Neural-network predictions for known or invented materials (not simulated directly).

ML-r2SCAN+rVV10 with HSE06 band edges predicts that tetragonal LaCuOSe(102) on a BaTa₂O₆(100) [Pnma] substrate has a valence band discontinuity ΔEv (positive if higher in LaCuOSe) of 3.72 eV.
ML-r2SCAN and HSE06 gives Ba₂MgTeO₆ [No. 2] a clamped-ion dielectric permittivity ε(∞) of 3.58.
ML-r2SCAN meta-GGA predicts that the (0001) surface of In₄Si₆Ag₆Ge₉ [No. 164] has an E_vac − EF of 4.25 eV.
ML-r2SCAN meta-GGA gives Sr₃Co deposited on a-HfSiO₄ (remark: a learned potential made the glass) an unrelaxed work of separation of 2.47 J/m2.
ML-r2SCAN with HSE06 band edges predicts that the YAu/GaN(0001) interface (remark: this method failed a lab check) has an electron barrier height of 1.12 eV.
ML-DD-RSH-CAM gives Nb on P's site in NbO(PO4) [P212121] (remark: further charges may be stable) a (0/+) defect level above the top of the valence band of 2.58 eV.
ML-r2SCAN meta-GGA gives Ca5Ge3O11 [P-1] a static dielectric constant κ of 10.6.
ML-HSE06 hybrid DFT predicts that SbOI [No. 62] has an estimated band gap Eg of 2.43 eV.